Learned estimates of DFT results for materials that may not exist (not simulated directly).

When Ga2RuLa in No. 63 is calculated with ML-DFT (r2SCAN), the predicted E_gap is 0.00 eV.